To the reader: each result here is what a machine-learned model estimates the named functional would give, not a calculation or measurement. Some random noise has been added.

Checked the ML-HSE pairing energy for neutral pair from neutral constituents (positive if bound) for a vanadium interstitial defect complexed with substitutional Pt in α-Ge and got about 2.05 eV.
Q: What is the ML-HSE complex binding energy (neutral defects, isolated defects minus complex) for the Zn–Pd complex (Zn_Si–Pd_i) in diamond cubic Si (Fd-3m, cubic)? A: about 2.5 eV.
Within the ML-HSE approximation, the binding energy Eb (isolated defects minus complex) for neutral defects for the nitrogen-niobium pair (N_i–Nb_Si) in zinc-blende Si0.5Ge0.5 (F-43m, cubic, alloy with ordered site occupancy) takes the value 3.2 eV.
For Y_{Si}-Na_{i} in zinc-blende SiGe (ordered alloy structure), ML-HSE gives the E_bind (positive means attraction) for neutral pair from neutral constituents as 1.93 eV.
With the ML-HSE functional, the pair binding energy (> 0 is attractive) for neutral pair from neutral constituents for Ta on Ge's site next to interstitial Li in diamond-cubic Ge (Fd-3m) works out to 0.35 eV.
For one lithium atom in an interstitial position added to a vacancy whose nearest neighbours include one Al in Ge, we find the ML-HSE sequential binding energy (energy with which the preformed neutral cluster holds one further neutral interstitial) to be about 1.5 eV.
Note on the complex formed when a single hydrogen interstitial joins a cluster of one In substituted next to a vacancy in Ge (remark: all defects neutral): incremental interstitial binding energy with ML-HSE is about 1.82 eV.
